Estimates, from a fitted model

# ML-estimated band gap [electron-volts]; ML-estimated melting point [kelvin]; ML-estimated volume per atom [Å³]
Na0.6Li0.4AsSe2: 1.63 680 24.3
Cr2O2.4S0.6: 2.25 2100 10.83
Ca2.55Sr0.45GeS5: 3.04 1500 23.5
CrAgP1.9As0.1S6: 1.29 1100 20.4
cubic Rb1.59Cs0.41TeBr6 (No. 225): 2.07 950 35.5
La4Co(SbS5)2: 1.14 1400 23.1
Cs2Te4SnHg: 1.11 900 39.3
Ba2As2O6: 4.25 1400 16.89
GdMgAgP2: 1.05 1500 20.7
La3BSe3O3: 2.05 1700 20.6
KNbP2S5.82Se0.18: 1.95 900 23.9
thallium silver tantalum sulfide (Tl3Ag3Ta2S8): 2.12 960 25.4
ZrClO: 1.41 1400 18.05
Y0.2La3.8SnO4Se4: 1.32 1700 21.5
KCu(BiO2)3: 1.63 1200 16.24
LaB0.96Al0.04S3: 2.90 1400 20.9